Compound & Space group & Method & DOS at E$_{F}$ [per eV per atom] \\
\hline
Ti$_{4}$Nb$_{4}$Sn$_{3}$ & I4/mmm & ML-r²SCAN & 0.81 \\
Zn$_{11}$Ga$_{2}$Co$_{9}$Pt & P4$_{2}$/mmc & ML-r²SCAN & 0.338 \\
Y4MgPd5 & P4/mmm & ML-r²SCAN & 0.489 \\
Sc$_{3}$Ni$_{4}$As$_{4}$ & R-3m & ML-r²SCAN & 0.416 \\